These calculated values have been blurred a little, so none is exact

formula; space group; system; theory; remark; result
α-Al2O3; -; Ge substituting for Al adjacent to one Ca atom in place of a host Al atom; approximate HSE06; -; binding energy (positive if they attract) (Ca_Al(-1) + Ge_Al(-1) → Ca_Al–Ge_Al(-2)) -0.21 eV
monoclinic ZrO2; P21/c; first-neighbour pair formed by an extra H atom between lattice sites and La substituting for Zr; approximate HSE06; -; binding energy of the -2 complex 0.01 eV
HfO2; P21/c; S hopping via vacancies, monoclinic, on O's site, paired with a vacancy of O, charge 0; approximate r2SCAN; -; migration barrier (within the (1 0 0) plane) 3.11 eV
cubic diamond (C); -; Mg substituting for C next to Sn replacing a C atom; approximate HSE06; -; transition level above valence band (-1/-2) 5.34 eV
4H-SiC; -; vacancy of Si next to interstitial F; approximate HSE06; "v_Si–F_i can rearrange into a lower defect; v_Si can rearrange into a lower defect"; binding energy (positive if they attract) (v_Si(-1) + F_i(+1) → v_Si–F_i(0)) 4.8 eV
zinc-blende GaSb; -; Be_Ga substitution next to a H interstitial; approximate HSE06; -; fixed-charge binding energy (q = 0) 0.49 eV
tetragonal SrTiO3; -; F on the O sublattice and a vacant Sr site side by side; approximate HSE06; "sensitive to the host's soft mode; the perfect host can distort, which the reference lacks; the host may rearrange around F_O–v_Sr(+2); a lower state of F_O–v_Sr(+2) may be missing; the host may rearrange around v_Sr(0)"; pair binding energy at total charge +2 0.82 eV
bixbyite In2O3; -; carbon replacing an oxygen atom paired with tin on the indium site; approximate HSE06; -; binding energy associated with C_O(+2) + Sn_In(+1) + e⁻ → C_O–Sn_In(+2) -0.42 eV